Estimated by a model fitted to DFT

AlN(10-10) (P63mc) on Ca2Sn(100) (Pnma)
functional: estimated r²SCAN+rVV10
W_sep: 1.54 J/m²